Estimated by a model fitted to DFT

Within surrogate HSE, the Au–vacancy complex (AuC–VSi) in 4H-SiC (remark: shallow levels aren't counted) is found to have a (-2/-1) level relative to the valence band maximum of 2.26 eV.
The Ge–Be complex (Ge_Si–Be_i) in low quartz (SiO2) was studied in surrogate HSE, where its binding energy for neutral defects (> 0 is attractive) equals 1.34 eV.
The N–N complex (N_C–N_i) in diamond (C) was studied in ML-predicted HSE (remark: shallow levels aren't counted), where its (-1/0) level relative to the valence band maximum equals 4.9 eV.
V_Ga-mediated Ta_Ga diffusion in zinc-blende GaP (F-43m) (q=-1) was studied in ML-predicted r²SCAN, where its migration barrier equals 2.18 eV.
Within ML-HSE, v_Hf-mediated Fe_Hf diffusion in polar orthorhombic HfO2 (Pca21) (q=0) is found to have a migration barrier of 2.73 eV.
Within surrogate HSE, H_i migration in rutile GeO2 (P42/mnm) (q=-1) is found to have a migration barrier of 0.7 eV.
Within surrogate HSE, the F–F complex (F_As–F_i) in CuAu-type In0.5Ga0.5As (alloy in an ordered configuration) is found to have a binding energy for F_As[+2] + F_i[-1] ⇌ (F_As–F_i)[+1] (> 0 is attractive) of 1.91 eV.
Within ML-estimated HSE, I_i migration in wurtzite GaN (P63mc) (q=+1) is found to have a migration barrier of 1.3 eV.
Within surrogate HSE, the As–Ti complex (AsGa–TiGa) in cubic GaAs is found to have a binding energy for neutral defects (> 0 is attractive) of 0.21 eV.
Within ML-r²SCAN, Co_i migration in rock-salt MgO (Fm-3m) (q=+2) is found to have a migration barrier of 0.48 eV.
Ge on Zn's site next to Na on Zn's site in wurtzite ZnO (P63mc) was studied in ML-estimated HSE, where its binding energy for neutral defects (> 0 is attractive) equals 3.42 eV.
Within ML-HSE, the As–Mg complex (AsZr–MgZr) in ordered Hf0.5Zr0.5O2 (Pc) (alloy in an ordered configuration) is found to have a binding energy for As_Zr[-1] + Mg_Zr[-2] ⇌ (As_Zr–Mg_Zr)[-3] (> 0 is attractive) of 0.03 eV.
Within ML-estimated HSE, the Zn–Fe complex (Zn_Al–Fe_i) in wurtzite AlN (P63mc) is found to have a binding energy for Zn_Al[-1] + Fe_i[+1] ⇌ (Zn_Al–Fe_i)[0] (> 0 is attractive) of 0.94 eV.
Within estimated HSE, the Mg–Na complex (Mg_Sn–Na_i) in α-SnO (P4/nmm) is found to have a binding energy for Fermi level in the middle of the gap (> 0 is attractive) of 0.38 eV.
Within surrogate r²SCAN, Zr_i migration in diamond-cubic Si (Fd-3m) (q=+2) is found to have a migration barrier of 1.87 eV.
The B–Sn complex (BSi–SnSi) in zinc-blende Si0.5Ge0.5 (alloy in an ordered configuration) was studied in ML-estimated HSE, where its binding energy for neutral defects (> 0 is attractive) equals 0.09 eV.
Within ML-estimated HSE, O on N's site next to Sr on Si's site in β-Si3N4 (P63/m) is found to have a binding energy for O_N[+1] + Sr_Si[+1] ⇌ (O_N–Sr_Si)[+2] (> 0 is attractive) of 1.19 eV.
Within estimated HSE, the Be–vacancy complex (BeHf–VSi) in HfSiO4 (I41/amd) (remark: shallow levels aren't counted) is found to have a (-1/0) level relative to the valence band maximum of 1.66 eV.
Within estimated r²SCAN, v_Al-mediated Sr_Al diffusion in zinc-blende AlAs (F-43m) (q=-4) is found to have a migration barrier of 2.3 eV.
The Lu–Mg complex (LuGa–MgZn) in InGaZnO4 (P2/m) (alloy in an ordered configuration) was studied in ML-HSE (remark: shallow levels aren't counted), where its (0/+1) level's depth below the conduction band minimum equals 2.88 eV.
Within ML-predicted HSE, S on O's site next to interstitial K in bixbyite In2O3 (Ia-3) (remark: shallow levels aren't counted) is found to have a (+1/+3) level relative to the valence band maximum of 1.24 eV.
The F–Se complex (FS–SeS) in 2H-WS2 was studied in ML-HSE (remark: shallow levels aren't counted), where its (-1/0) level relative to the valence band maximum equals 1.31 eV.
The Se–O complex (Se_O–O_i) in monoclinic ZrO2 was studied in surrogate HSE, where its binding energy for Se_O[+2] + O_i[0] ⇌ (Se_O–O_i)[+2] (> 0 is attractive) equals 1.63 eV.
The Ga–Fe complex (Ga_O–Fe_i) in Cu2O (Pn-3m) was studied in ML-HSE, where its binding energy for Fermi level at the conduction band minimum (> 0 is attractive) equals 0.74 eV.
The Cd–N complex (CdY–NO) in cubic Y2O3 (Ia-3) was studied in surrogate HSE (remark: shallow levels aren't counted), where its (-1/+1) level relative to the valence band maximum equals 2.37 eV.
The W–C complex (W_B–C_i) in BN (F-43m) was studied in ML-HSE, where its binding energy for neutral defects (> 0 is attractive) equals 3.89 eV.
Within ML-r²SCAN, v_Zn-mediated Re_Zn diffusion in zinc-blende ZnS (F-43m) (q=+3) is found to have a migration barrier of 2.19 eV.
Interstitial Co next to interstitial Li in θ-Al2O3 (C2/m) was studied in surrogate HSE (remark: shallow levels aren't counted), where its (+2/+3) level relative to the valence band maximum equals 1.83 eV.
O on Se's site next to Sr on W's site in 2H-WSe2 (P63/mmc) was studied in ML-predicted HSE, where its binding energy for Fermi level at the valence band maximum (> 0 is attractive) equals 1.15 eV.